Machine-learning estimates, not calculations

tetragonal CsAuCl<sub>3</sub>(112)/vacancy-ordered double perovskite Cs<sub>2</sub>ZrCl<sub>6</sub>(110) was studied in ML-r2SCAN+rVV10, where its work of separation W<sub>sep</sub> equals 0.2 J m-2.
Pnma ZrGe(110) on Pm-3m Ba3SnO(100) was studied in ML-r2SCAN+rVV10, where its work of separation W<sub>sep</sub> equals 1.6 J m-2.
β-Ta<sub>2</sub>N(10-10)/β-TeO<sub>3</sub>(01-12) was studied in ML-r2SCAN+rVV10 (remark: this method failed a lab check: work of separation), where its work of separation W<sub>sep</sub> equals 7.6 J m-2.
cubic Co<sub>2</sub>MnGa(110)/cubic LaPt<sub>2</sub>(111) was studied in ML-r2SCAN+rVV10, where its work of separation W<sub>sep</sub> equals 3 J m-2.
Within ML-r2SCAN+rVV10, tetragonal MoSi<sub>2</sub>(110)/bcc Nb(100) is found to have a work of separation W<sub>sep</sub> of 4.1 J m-2.
Co(0001)/V-terminated VB<sub>2</sub>(0001) was studied in ML-r2SCAN+rVV10 (remark: this method has passed no lab check, and failed one on pairs that react), where its work of separation W<sub>sep</sub> equals 5.3 J m-2.
tetragonal Zr<sub>2</sub>Ni(211)/hexagonal NbAu<sub>2</sub>(10-11) was studied in ML-r2SCAN+rVV10, where its work of separation W<sub>sep</sub> equals 4 J m-2.
RuAl(110)/B-terminated W<sub>2</sub>B(001) was studied in ML-r2SCAN+rVV10 (remark: this method has passed no lab check, and failed one on pairs that react), where its work of separation W<sub>sep</sub> equals 4.4 J m-2.
Within ML-r2SCAN+rVV10, tetragonal TiAl(001)/monoclinic TaSe<sub>3</sub>(001) is found to have a work of separation W<sub>sep</sub> of 3.4 J m-2.
P63/m Ti3Se4(10-10) on P63mc ZnO(10-10) was studied in ML-r2SCAN+rVV10 (remark: this method failed a lab check: work of separation), where its work of separation W<sub>sep</sub> equals 1.4 J m-2.
Within ML-r2SCAN+rVV10, 413 MAX phase AlTi<sub>4</sub>N<sub>3</sub>(0001)/CsCl-type YbIn(111) is found to have a work of separation W<sub>sep</sub> of 3 J m-2.
Within ML-r2SCAN+rVV10, Ce(001) on TaN-ended Ta2N(−12−11) (ε-Fe2N structure) (remark: this method has passed no lab check, and failed one on pairs that react) is found to have a work of separation W<sub>sep</sub> of 2.8 J m-2.